Approximate values from a learned model for materials that may not exist (not calculations).

According to ML-r²SCAN+rVV10, RaAl₂Se₄ [Cccm, No. 66] has an electron band mass of 0.44 mₑ.